Estimates for ideal, clean interfaces

crystal; functional; remark; work of separation [J/m²]
D03 Fe3Al(110)/orthorhombic Ag2SO4(011) interface; ML-r2SCAN+rVV10; this method failed a lab check: work of separation; 1.84
Fd-3m PrPt2(100) on P4/mbm Mo3B2(100); ML-r2SCAN+rVV10; -; 3.95
rhombohedral HgIn(01-12)/hexagonal AlB2(0001) interface; ML-r2SCAN+rVV10; -; 1.36
cubic Xe(111)/hexagonal Si3N4(10-10) interface; ML-r2SCAN+rVV10; -; 0.23
Cmcm Pd3S(111) on P63/mmc Ta2AlC(0001); ML-r2SCAN+rVV10; -; 4.56
orthorhombic TlF3(010)/orthorhombic Ca2SnO4(010) interface; ML-r2SCAN+rVV10; -; 1.56
P63/mmc Tm(0001) on Pm-3m TmAu(111); ML-r2SCAN+rVV10; -; 2.67
P2/c LuTaO4(010) on R-3m RbLuS2(0001); ML-r2SCAN+rVV10; -; 0.34
cubic Si(110)/orthorhombic CaZrO3(100) interface; ML-r2SCAN+rVV10; -; 1.92
Y(0001)/Si-terminated W5Si3-structured Mo5Si3(110) interface; ML-r2SCAN+rVV10; this method has passed no lab check, and failed one on pairs that react; 3.12
RuAl(110)/MgB-terminated aluminium diboride-structured MgB2(10−14) interface; ML-r2SCAN+rVV10; this method has passed no lab check, and failed one on pairs that react; 3.13
2H-AgAlO2(10-10)/orthorhombic RbO(001) interface; ML-r2SCAN+rVV10; -; 0.43